These calculated values have been blurred a little, so none is exact.

For a system consisting of tetragonal Sr4As2O(001)/cubic ZnSe(110), the approximate r²SCAN+rVV10 with HSE06 band edges VBO (Sr4As2O relative to ZnSe) is 1.44 eV.
Our approximate r2SCAN estimate of the lowest energy found relative to the nearest-neighbour configuration for defects 4.31 Å apart in charge state +2 for the vacancy-germanium pair (V(O)–Ge(Zr)) in m-zirconium(IV) oxide is 0.57 eV.
Within the approximate HSE06 approximation, the binding energy E_b (energy released on pairing) for neutral defects for the lithium-carbon pair (Li(i)–C(Ge)) in germanium-I takes the value about -0.49 eV.
We report the approximate r2SCAN segregation energy E_seg from the In0.5Ga0.5P interior for Mn replacing Al, Ga or In at the interface of In0.5Al0.5P grown on (001) In0.5Ga0.5P (1.55×10¹⁴ cm⁻²) as 0.00 eV.
With exchange and correlation described by approximate r2SCAN, the segregation energy E_seg from the In0.5Al0.5As interior for Zn incorporated on Al or In sites at the In0.5Al0.5As/InP(001) heterojunction interface (1.43×10¹⁴ cm⁻²) is about -0.04 eV.
Density functional theory with approximate HSE06 puts the migration barrier in the (0 0 1) plane for interstitial beryllium (Be(i)) diffusion in bulk 2H-tungsten(IV) selenide (q=+2) at about 0.99 eV.
In this work, the migration barrier in all three dimensions for S migration by the vacancy mechanism in ZrSiO4 (I41/amd, zircon-type, on O's site, paired with a vacancy of O, charge 0) (remark: At the highest saddle the closed shell isn't the lowest electronic state) at the approximate r2SCAN level is 3.86 eV.
The approximate HSE06 result for the energy of segregation from the germanium interior to the interface of C in place of Ge at the interface of GaAs on Ge(001) (1.55×10¹⁴ per cm²) is about -0.34 eV.
In the case of the vacancy-vacancy pair (V(Ga)–V(As)) in ZB gallium monoarsenide (remark: v_As can rearrange into a lower defect; v_Ga can rearrange into a lower defect), the binding energy E_b (energy released on pairing) for neutral defects from approximate HSE06 is 3.05 eV.
The approximate PBE0 functional places the binding energy E_b (energy released on pairing) for (Hf(Al)–N(O))^{+} formed from Hf(Al)^{+} + N(O)^{0} for Hf on Al's site next to N on O's site in α-Al2O3 (R-3c) at about -0.1 eV.
For the peak energy of the highest guest-atom jump for S migration by the vacancy mechanism in AlAs (F-43m, zinc-blende, on As's site, paired with a vacancy of As, charge -2), the approximate r2SCAN value is 2.24 eV.
Result for anosovite-type Ta3N5(001)/trigonal Tm2O2S(0001) (remark: 4f levels left out), approximate r²SCAN+rVV10 with HSE06 band edges level, VBO (Ta3N5 relative to Tm2O2S): about -0.14 eV.
The CBO (SrIn2P2 relative to KLaTe2) that approximate r²SCAN+rVV10 with HSE06 band edges assigns to hexagonal SrIn2P2(0001)/rhombohedral KLaTe2(0001) is about -1.2 eV.
Approximate r²SCAN+rVV10 with HSE06 band edges predicts the CBO (GeS relative to InSe) for GeS on InSe to be 0.91 eV.
What does approximate r2SCAN give for the segregation energy E_seg from the In0.5Ga0.5P interior of Ge replacing Al, Ga or In at the interface of In0.5Al0.5P grown on (001) In0.5Ga0.5P (0.78×10¹⁴ cm⁻²)? about -0.02 eV.
The approximate HSE06 (0/-) defect level above the top of the valence band for the fluorine-carbon pair (F(i)–C(O)) in baddeleyite (zirconium(IV) oxide) (remark: C_O–F_i(0) can rearrange into a lower defect; the host may rearrange around C_O–F_i(0); C_O–F_i(-1) can rearrange into a lower defect; the host may rearrange around C_O–F_i(-1); C_O–F_i can rearrange into a lower defect) is 3.58 eV.
Note on Ni in Ti at 550 K: free energy of grain boundary segregation with approximate r2SCAN is -0.7 eV.
The approximate r²SCAN+rVV10 with HSE06 band edges number for the VBO (Bi2O2Se relative to SrAu2O4) of I4/mmm Bi2O2Se(112) on I41/a SrAu2O4(101) is 1.53 eV.
